# Approximate values from a learned model (not calculations)

[ML-DFT-r2SCAN] Re₂B₄Mo₂Ru [Cmmm]: average linear thermal expansion coefficient at 300 K = 6 ppm/°C
[ML-DFT-r2SCAN] Zn₅Os₃(010) slab [Cmmm]: work function φ = 4.1 eV
[ML-r2SCAN with HSE06's shift] amorphous S34Se66 (remark: a learned potential made the glass; this method failed a lab check): predicted optical gap E_opt from Tauc extrapolation = 1.7 eV
[ML-r2SCAN+rVV10] single-layer GeS in contact with Nb₂CS₂: unrelaxed work of adhesion = 0.3 J/m²
[ML-DFT-r2SCAN] Cr₄NiAlTi₂ [P6̄m2]: predicted energy gap = 0.0 eV
[ML-r2SCAN+rVV10] a-Si₀.₈₆B₀.₁Mg₀.₀₄O₁.₉₁ (remark: a learned potential made the glass): modulus of elasticity = 62 GPa
[ML-HSE06 + SOC] Si–GaAs₀.₂₅Sb₀.₇₅ heterointerface, coherently strained to (110)-oriented InP (remark: this method failed a lab check): ΔEc (GaAs₀.₂₅Sb₀.₇₅ relative to Si) = 0.7 eV
[ML-DFT-r2SCAN] Ce(SeH)2Cl [Pbcn]: E_form = -1.2 eV/atom
[ML-DFT-r2SCAN] Hf₆CN₂(101̄3) slab [P3̄1m]: work function φ = 3.7 eV
[ML-r2SCAN+U] SrTiF₅(001) slab [C2/c], from the bulk band edges: IP = 5.3 eV
[ML-DFT-r2SCAN] K₃Sr₂Ru₇ [P2/m]: predicted energy gap = 0.0 eV
[ML-r2SCAN+rVV10] WPd₂Au [P4/mmm]: shear elastic modulus = 78 GPa